ML estimates for materials that may not exist

[ML-HSE06 + SOC] interface of InₓGa₁₋ₓAs (x = 0.375) with In₀.₃₇₅Al₀.₆₂₅As₀.₉₃₇₅P₀.₀₆₂₅, strained to GaAs (110) (remark: this method failed a lab check): conduction band lineup (In₀.₃₇₅Al₀.₆₂₅As₀.₉₃₇₅P₀.₀₆₂₅ measured from In₀.₃₇₅Ga₀.₆₂₅As) = 0.39 eV
[ML-RPBE] Ba4Ca4PdAu4 (C2/m), (20-1) surface: ΔE_C (RPBE) = 3.33 eV
[ML-r2SCAN+rVV10 with HSE06 band edges] CuPd(110) on Ta2O5(100) (B-type pentoxide structure): n-type Schottky barrier height = 0.86 eV
[ML-r2SCAN] NbVI3O2F3 (Cc) (remark: without LO-TO splitting): highest phonon wavenumber at q = 0 (without LO–TO splitting) = 913 cm^-1